Estimates from a network trained on simulations for real and hypothetical materials

YScGe2 (Pmc21) was studied in ML-r2SCAN, where its ρ(300 K) equals 31.2 micro-ohm cm.
ordered Zr2.5Ti0.5N (P-6m2, hexagonal) was studied in ML-r2SCAN, where its ρ(300 K) equals 76 micro-ohm cm.
Within ML-PBEsol, Sc4NiN5 (Immm, orthorhombic) is found to have a ρ(300 K) of 55 micro-ohm cm.
Hf4WN3 (R-3m) was studied in ML-r2SCAN, where its ρ(300 K) equals 33.6 micro-ohm cm.